# A fitted model's guesses (not simulated directly)

Compound  Symmetry  Case  Functional  Remark  Result
junction between Al0.375Ga0.625As and MgSe, strained to In0.75Al0.25As (001)  -  -  ML-HSE06+SOC  this method failed a lab check  hole barrier from the first layer into the second 1.8 eV
La4CoO8  Cmmm, orthorhombic  O vacancy diffusion, ion charge: 3, path: the easiest  ML-r2SCAN+U on a learned potential's paths  -  migration barrier 0.8 eV
cubic Cu3TaSe4 (110)/cubic ZrO2 (110) junction  -  -  ML-r2SCAN+rVV10  this method failed a lab check  work of separation 0.9 J/m²
Ge solute in Cu at 500 K  -  -  ML-DFT-r2SCAN  -  free energy of segregation to grain boundaries -0.4 eV
La6C2BrF3  C2/m, monoclinic  -  ML-DFT-HSE06  -  estimated band gap 0.0 eV
MgSnAsP  I2_12_12_1, orthorhombic  As vacancy  ML-r2SCAN with HSE06 band edges  further charges may be stable  transition level above valence band (0/-1) 0.9 eV
melt-quenched amorphous (Ta2O5)0.581(Al2O3)0.324(TiO2)0.095  -  -  ML-r2SCAN with HSE06's shift  a learned potential made the glass; this method failed a lab check  estimated Tauc gap 4.7 eV
melt-quenched amorphous Ga59Ge25As16 (at.%)  -  -  ML-r2SCAN+rVV10  a learned potential made the glass  Young's modulus 72 GPa
junction between Al0.25Ga0.75As0.75Sb0.25 and In0.25Al0.75Sb, strained to InP (001)  -  -  ML-HSE06+SOC  this method failed a lab check  electron barrier from the first layer into the second 0.3 eV
beta-SrNH  -  Si substitutional on N, in the growth environment that most promotes this defect  ML-r2SCAN with HSE06 band edges  further charges may be stable  formation energy with Fermi level in mid gap 5.4 eV
a-SiO2 with a GaZr metal gate  -  -  ML-DFT-r2SCAN  a learned potential made the glass  unrelaxed work of separation 1.1 J/m²
M-GdNbO4 (010) with a tetragonal SrMoO4 (112) overlayer  -  -  ML-r2SCAN+rVV10 with HSE06 band edges  4f levels left out  valence offset (film less substrate) -0.2 eV
PdF2  C2/c, monoclinic  -  ML-DFT-r2SCAN  -  static dielectric constant 5.4
LiSc6Zn7  R-3, rhombohedral  -  ML-DFT-r2SCAN  -  bulk modulus 77 GPa
CsBa2Nb3O10  P4/mmm, tetragonal  -  ML-DFT-r2SCAN  -  shear modulus 46 GPa
Si solute in Pd at 500 K  -  -  ML-DFT-r2SCAN  -  free energy of segregation to grain boundaries -0.9 eV
junction between In0.3125Al0.6875N and Al0.125Ga0.875N, strained to Al0.375Ga0.625N (10−10)  -  -  ML-HSE06+SOC  this method failed a lab check  hole barrier from the first layer into the second 0.0 eV
6H-SiC (0001) with a CoSb overlayer  -  -  ML-DFT-r2SCAN  -  interface energy 1.6 J/m²
Ca2NiLa2  C2/m, monoclinic  -  ML-DFT-r2SCAN  -  plasma frequency 2.0 eV
Sc2InB2  Cmmm, orthorhombic  -  ML-DFT-PBEsol  -  shear modulus 88 GPa
InGa3Sb3P  Pmn21  -  ML-DFT-HSE06  -  formation energy -0.3 eV per atom
AuB2  P6/mmm, hexagonal  -  ML-DFT-r2SCAN  without LO-TO splitting  highest zone-center phonon frequency 966 cm⁻¹
CdZn3Te4  P-43m  -  ML-r2SCAN+rVV10  -  mean lattice thermal conductivity with one isotope of each element at 300 K by the Boltzmann equation in r2SCAN 8 W/(m K)
LiAlSiO4  Pc, monoclinic  -  ML-r2SCAN, quasi-harmonic to first order  -  mean linear thermal expansion at 300 K by r2SCAN 6 10⁻⁶/K
Zn2NaV3O8  R-3m  -  ML-r2SCAN+U and HSE06  -  electronic permittivity 4.5
melt-quenched amorphous Ga11P7Se82 (at.%)  -  -  ML-r2SCAN+rVV10  a learned potential made the glass  density 4.2 g/cm³
hexagonal TaSi2 (10-10)/cubic SrTe (100) stack  -  -  ML-r2SCAN+rVV10 with HSE06 band edges  this method failed a lab check  electron barrier 0.7 eV
RbKS  Pnma, orthorhombic  Ba substitutional on K  ML-DD-RSH-CAM  further charges may be stable  transition level above valence band (+1/0) 4.7 eV
Co6ZnGa5  Cmmm, orthorhombic  -  ML-DFT-r2SCAN  -  estimated band gap 0.0 eV
a-HfSiO4 with an Au3Ti metal gate  -  -  ML-DFT-r2SCAN  a learned potential made the glass  unrelaxed work of separation 1.1 J/m²
amorphous Se23Ga11Te66  -  -  ML-DFT-r2SCAN  a learned potential made the glass  static dielectric constant 29
melt-quenched amorphous B0.52Zr0.48O0.76N0.65  -  -  ML-r2SCAN+rVV10  a learned potential made the glass  density 4.2 g/cm³